Co3Mo/a-HfO2 interface; ML-r2SCAN (remark: a learned potential made the glass; this method failed a lab check); effective work function: 4.20 eV